Surrogate-model predictions

Sb(0001) (R-3m)/K3AuO(110) (Pm-3m) by ML-estimated r2SCAN+rVV10 (remark: this method failed a lab check: work of separation) => work of interfacial separation 0.29 J m-2
Pm-3m RuAl(110) on Fd-3m YRh2(110) by ML-estimated r2SCAN+rVV10 => work of interfacial separation 4.04 J m-2
Mo3Te4(01-12) (R-3)/Hf3Ge2(110) (P4/mbm) by ML-estimated r2SCAN+rVV10 => work of interfacial separation 1.88 J m-2
Nb3S4(10-10) (P6_3/m)/K2SnCl6(110) (Fm-3m) by ML-estimated r2SCAN+rVV10 (remark: this method failed a lab check: work of separation) => work of interfacial separation 1.26 J m-2
P3221 SiO2(10-11) on P3121 GeO2(10-11) by ML-estimated r2SCAN+rVV10 => work of interfacial separation 3.43 J m-2
Cmmm Ta5B6(010) on Pmc21 AlGaN2(110) [wurtzite (10-10)] by ML-estimated r2SCAN+rVV10 (remark: this method failed a lab check: work of separation) => work of interfacial separation 2.97 J m-2
Pd2B(010) (Pnnm)/CaCN2(01-12) (R-3m) by ML-estimated r2SCAN+rVV10 (remark: this method failed a lab check: work of separation) => work of interfacial separation 0.9 J m-2
I4/mcm Ni2B(110) on Pnma NiGe(001) by ML-estimated r2SCAN+rVV10 => work of interfacial separation 3.69 J m-2
AlB2(0001) (P6/mmm)/PrH2(111) (Fm-3m) by ML-estimated r2SCAN+rVV10 => work of interfacial separation 2.36 J m-2
TiAlN2(001) (P4/mmm) [rock salt (100)]/CaO(100) (Fm-3m) by ML-estimated r2SCAN+rVV10 (remark: this method failed a lab check: work of separation) => work of interfacial separation 1.25 J m-2
Pm-3m YAg(110) on P6/mmm LaGa2(0001) by ML-estimated r2SCAN+rVV10 => work of interfacial separation 2.56 J m-2
CuAl(001) (C2/m)/NiSb(10-10) (P6_3/mmc) by ML-estimated r2SCAN+rVV10 => work of interfacial separation 1.84 J m-2
Sb(01-15) (R-3m)/HoTe(100) (Fm-3m) by ML-estimated r2SCAN+rVV10 => work of interfacial separation 0.78 J m-2
Na(111) (Im-3m)/Ti2AlN(0001) (P6_3/mmc) by ML-estimated r2SCAN+rVV10 => work of interfacial separation 1.55 J m-2
CdP2(110) (Pna2_1)/AlGaN2(100) (Pmc2_1) [wurtzite (11-20)] by ML-estimated r2SCAN+rVV10 => work of interfacial separation 0.94 J m-2
Cs2SnCl6(111) (Fm-3m)/ZrSe2(0001) (P-3m1) by ML-estimated r2SCAN+rVV10 => work of interfacial separation 0.23 J m-2
ScN(001)–TiAl(101) interface by ML-estimated r2SCAN+rVV10 (remark: this method failed its lab check) => work of separation (WoS) 1.44 J m-2
Cu3Al(100) (Pmmn)/SnSb2Te4(0001) (R-3m) by ML-estimated r2SCAN+rVV10 (remark: this method failed a lab check: work of separation) => work of interfacial separation 0.82 J m-2
HfN(110)–Cu(001) interface by ML-estimated r2SCAN+rVV10 (remark: this method has passed no lab check, and failed one on pairs that react) => work of separation (WoS) 3.02 J m-2
Fm-3m Ag(110) on P63/mmc Cr2AlC(0001) by ML-estimated r2SCAN+rVV10 => work of interfacial separation 2.69 J m-2
YZn(100) (Pm-3m)/SiO2(01-11) (P3_221) by ML-estimated r2SCAN+rVV10 (remark: this method failed a lab check: work of separation) => work of interfacial separation 2.62 J m-2
Ru2Si(100) (Pnma)/Ba2ZnBi2(110) (Ibam) by ML-estimated r2SCAN+rVV10 (remark: this method failed a lab check: work of separation) => work of interfacial separation 1.77 J m-2
TiAl(110) (P4/mmm)/ThSe(100) (Fm-3m) by ML-estimated r2SCAN+rVV10 => work of interfacial separation 1.54 J m-2
Pm-3m TmTl(110) on Pnma Ir2Si(010) by ML-estimated r2SCAN+rVV10 => work of interfacial separation 3.52 J m-2
Fm-3m Ac(111) on F-43m AlAs(110) by ML-estimated r2SCAN+rVV10 (remark: this method failed a lab check: work of separation) => work of interfacial separation 1.55 J m-2
Ti3Al(0001) (P6_3/mmc)/SnO2(101) (P4_2/mnm) by ML-estimated r2SCAN+rVV10 (remark: this method failed a lab check: work of separation) => work of interfacial separation 5.37 J m-2
CaWO4(112)–La(001) interface by ML-estimated r2SCAN+rVV10 (remark: this method failed a lab check: a work of adhesion's change between two substrates) => work of separation (WoS) 1.19 J m-2
Ni3Sn4(001) (C2/m)/VP(10-10) (P6_3/mmc) by ML-estimated r2SCAN+rVV10 => work of interfacial separation 1.88 J m-2
Co(111) (Fm-3m)/PdCoO2(01-12) (R-3m) by ML-estimated r2SCAN+rVV10 => work of interfacial separation 2.8 J m-2
Li2O(110)–Ce(111) interface by ML-estimated r2SCAN+rVV10 (remark: this method failed a lab check: a work of adhesion's change between two substrates) => work of separation (WoS) 1.37 J m-2
ZrB2(10-11) (P6/mmm)/TbZn(110) (Pm-3m) by ML-estimated r2SCAN+rVV10 => work of interfacial separation 2.8 J m-2
TiSi2(010) (Cmcm)/Nb2AlC(0001) (P6_3/mmc) by ML-estimated r2SCAN+rVV10 => work of interfacial separation 4.63 J m-2